ML-HSE06 + spin-orbit coupling gives an AlSb<sub>0.125</sub>As<sub>0.875</sub>/Ga<sub>0.4375</sub>Al<sub>0.5625</sub>As heterostructure on a (001) GaAs<sub>0.0625</sub>P<sub>0.9375</sub> substrate (remark: this method failed a lab check) an electron barrier from the first layer into the second of 0.33 eV.
ML-HSE06 predicts that potassium ruthenium hydride (K<sub>3</sub>RuH<sub>7</sub>) [#42] has an estimated band gap of 4.08 eV.
ML-r2SCAN predicts that amorphous Si57Ca31Na12 oxynitride with 26% N (remark: a learned potential made the glass) has a static dielectric constant of 8.9.
ML-r2SCAN gives the (021) surface of barium palladium silicide (BaPd<sub>3</sub>Si<sub>5</sub>) [#8] a surface energy of 0.94 J/m2.
ML-HSE06 predicts that the (111) surface of KNi(N<sub>2</sub>HS<sub>2</sub>)(CN)<sub>2</sub> [#14] (from the bulk band edges) has an ionization potential of 6.24 eV.
ML-r2SCAN with hybrid band edges predicts that the GaN/amorphous TaSc<sub>0.45</sub>O<sub>1.82</sub> interface (remark: a learned potential made the glass; this method failed a lab check) has an electron barrier of 1.14 eV.
ML-r2SCAN gives TbPdZn [P-62m] a shear modulus of 26.6 GPa.
ML-r2SCAN+rVV10 predicts that Pd1 Si3 Zn1 [P4/mmm] has an estimated band gap of 0.00 eV.
ML-HSE06 gives AcSnO [P4/nmm] an estimated band gap of 0.00 eV.
ML-r2SCAN gives C<sub>8</sub>N<sub>4</sub>Th<sub>6</sub>TiY<sub>7</sub> [#12] an estimated band gap of 0.00 eV.
ML-r2SCAN predicts that sodium palladium bromide (Na<sub>2</sub>PdBr<sub>4</sub>) [#146] has a formation energy of -1.14 eV/atom.
ML-r2SCAN predicts that a largely disordered MgSr/amorphous HfSiO<sub>4</sub> gate stack, interfacial oxygen 7 nm⁻² (remark: a learned potential made the glass; this method failed a lab check) has an effective work function of 3.59 eV.